Machine-learning estimates for real and hypothetical materials (not simulated directly).

ML-r²SCAN+rVV10 gives Gd(SH)S (P2_1/m, no. 11) (remark: without LO-TO splitting) a top optical phonon of 2615 cm-1.
ML-r2SCAN meta-GGA gives NaGa5S8 (sodium gallium sulfide) (Cmc2_1, no. 36) (remark: without LO-TO splitting) a top optical phonon of 424 cm-1.
ML-r2SCAN meta-GGA gives Ba2Y2Sc4Cu6S15 (P2_1, no. 4) (remark: without LO-TO splitting) a top optical phonon of 384 cm-1.
ML-r2SCAN meta-GGA gives Ca2Y2O5 (calcium yttrium oxide) (C2/m, no. 12) (remark: without LO-TO splitting) a top optical phonon of 558 cm-1.